Note that the room-temperature ML-estimated work function of Y2Sb2Au is 3.9 eV.
Note that the room-temperature ML-estimated work function of GeRuZr is 3.7 eV.
Note that the room-temperature ML-estimated work function of CaTi0.99V0.01O3 is 4.6 eV.